| Compound | Symmetry | Method | Electron density-of-states effective mass [mₑ] |
|---|---|---|---|
| LiSrGaN₂ | P2₁ | ML-r²SCAN | 0.31 |
| CdCr₂SnO₆ | R3 | ML-r2SCAN+U | 0.51 |